These calculated values have been blurred a little, so none is exact.

Approximate DFT-r2SCAN predicts the metastable transition level ε(2+/+) measured from the VBM for the gallium-yttrium pair (Ga_{Sn}–Y_{Sn}) in tetragonal tin monoxide to be 0.22 eV.
Evaluating the dopant segregation energy (interface minus Si bulk) for magnesium occupying Ge or Si lattice sites at the interface of Si0.75Ge0.25 on (110)-oriented silicon (areal density 1.19 × 10¹⁴ cm⁻²) (remark: another sort of site lies lower; the alloy is an ordered stand-in) with approximate DFT-HSE06 gives about -0.28 eV.
According to approximate DFT-r2SCAN, the energy of segregation to the interface from within GaAs for Zn in place of Al or Ga at the interface of AlAs on GaAs(001) (1.56×10¹⁴ per cm²) equals 0.10 eV.
In approximate DFT-r2SCAN, the acceptor ionization energy (0/−) associated with a silicon monovacancy (V_{Si}) in 4H-silicon carbide (remark: v_Si can rearrange into a lower defect) is about 0.89 eV.
We consider interstitial indium (In_{i}) diffusion in zircon-type hafnium silicate (triply positive), for which the approximate DFT-r2SCAN upper limit of the migration energy for three-dimensional diffusion is 1.94 eV.
This section concerns the magnesium-tellurium pair (Mg_{Ga}–Te_{As}) in gallium arsenide (GaAs), whose binding energy Eb for Mg_{Ga}⁻ + Te_{As}⁺ → (Mg_{Ga}–Te_{As})⁰ (> 0 is attractive) in approximate DFT-HSE06 is about 0.55 eV.
Our approximate PBE0 estimate of the binding energy Eb for La_{Hf}⁺ + Ta_{Hf}⁺ → (La_{Hf}–Ta_{Hf})²⁺ (> 0 is attractive) for the lanthanum-tantalum pair (La_{Hf}–Ta_{Hf}) in HZO (HfZrO4) (Pc, alloy with ordered site occupancy) (remark: the host may rearrange around La_Hf–Ta_Hf(+2); the host may rearrange around La_Hf(+1)) is 0.12 eV.
[approximate DFT-r2SCAN] The transition level ε(+/0) measured from the VBM for the silicon-zinc pair (Si_{Al}–Zn_{Al}) in α-alumina is 0.54 eV.
Within approximate DFT-r2SCAN, the migration barrier in all three dimensions for Pt migration by the vacancy mechanism in Al (Fm-3m, fcc, on Al's site, paired with a vacancy of Al) comes to 1.6 eV.
The approximate r²SCAN (VASP, relaxed) value of the shift in the Schottky barrier for electrons for B in a void on the film side of the a-Ti0.50Si0.50/Si interface (wide sample 8, site 1, coordinated by 2 Ti and 4 Si) is about -0.03 eV.
The approximate DFT-HSE06 transition level ε(2−/4−) measured from the VBM for the boron-phosphorus pair (B_{Si}–P_{Si}) in disilicon dinitride oxide (Si2N2O) (Cmc21) (remark: some electrons of B_Si–P_Si(-4) may be the host's own; B_Si–P_Si(-4) may not be converged; the host may rearrange around B_Si–P_Si(-4)) is about 6.92 eV.
